Properties predicted by machine learning for known or invented materials

ORbS2TlV in C2/m by ML-r²SCAN+rVV10 → average electron effective mass 5.4 m_0
rhombohedral InSe(0001)/rhombohedral Sb2Te2Se(0001) by ML-r²SCAN+rVV10 with HSE06 band edges → ΔEv (InSe relative to Sb2Te2Se) -0.83 eV
AlEr4Mg16Si5 in P2 by ML-r²SCAN → electron-phonon resistivity at 300 K 35.0 uOhm cm
Al2MoN4 (001) in Cmcm by ML-r²SCAN → ΔE_H* (r2SCAN) -1.01 eV
Cd2HfO4 in P4122 by ML-r²SCAN, quasi-harmonic to first order → r²SCAN orientation-averaged coefficient of linear thermal expansion at 300 K 5.6 ppm/K
GeRb2SrTe4 in P1 by ML-r²SCAN+rVV10 → modulus of elasticity in shear 7.6 GPa
junction between SiGe (Ge content 40.625%) and SiSn (Sn content 3.125%), (110) orientation, at the in-plane lattice constant of Ge by ML-HSE06+SOC (remark: this method failed a lab check) → ΔEc (Si0.96875Sn0.03125 relative to Si0.59375Ge0.40625) -0.21 eV
Ta2Ni/AlP(110) by ML-r²SCAN with HSE06 band edges (remark: this method failed a lab check) → ΦBn 0.63 eV
amorphous ZnO/InSb insulator-semiconductor interface by ML-r²SCAN with hybrid band edges (remark: a learned potential made the glass; this method failed a lab check) → electron tunneling barrier 0.77 eV
CaCr2Al20 in Fd-3m, neutral Cr vacancy, Cr-rich by ML-r²SCAN → formation energy 1.57 eV
Cu2O5Y2 in C2/c, neutral O vacancy defect (VO), O-rich by ML-r²SCAN → formation energy 2.68 eV
glassy Si23.6Al6.4P3.7O66.2 by ML-r²SCAN+rVV10 (remark: a learned potential made the glass) → volumetric mass density 2.29 g cm⁻³
Be2O6TiZr in R-3 by ML-HSE06 → electronic contribution to the dielectric constant 4.32
Ba2O7Ta2 (010) in Cmcm by ML-r²SCAN → VBM depth below vacuum 7.29 eV
SbAsO4 in Pnna by ML-HSE06 with spin-orbit coupling where it matters, over all directions → average electron effective mass 0.95 m_0
WC-type MoP(10-10)/tetragonal BaWO4(001) by ML-r²SCAN+rVV10 (remark: this method failed a lab check) → ideal work of separation 0.44 J m⁻²
C5Mo2OsTa4 in R-3m by ML-r²SCAN → plasma frequency 4.09 eV
AcBa4Np2O12U in Ama2 by ML-r²SCAN+U → formation enthalpy -3.44 eV/atom
R3m BaTiO3(11-20) on Pnma PrScO3(001) by ML-r²SCAN+rVV10 with HSE06 band edges (remark: 4f levels left out) → ΔEv (BaTiO3 relative to PrScO3) -0.39 eV
beryllium in platinum at 500 K by ML-r²SCAN → GB segregation free energy -0.41 eV
glassy B27Si7.3Al4.2O61.5 by ML-r²SCAN+rVV10 (remark: a learned potential made the glass) → volumetric mass density 2.05 g cm⁻³
Sn(100) on La2SiO5(−101) (X1 oxyorthosilicate structure) by ML-r²SCAN+rVV10 with HSE06 band edges → ΦBn 2.78 eV
PbY3Al6Th4Si6O10 in Pmm2, (001) surface by ML-r²SCAN → surface formation energy 0.73 J m⁻²
FrVCl3 in P63/mmc by ML-r²SCAN+U+rVV10 and HSE06 → electronic contribution to the dielectric constant 3.07